# A fitted model's guesses (not simulated directly)

Sc4HfPd5 [P4/mmm, No. 123] by ML-r2SCAN -> absorption of a small sphere in water (700 to 1350 nm) 6.48 μm²/μm³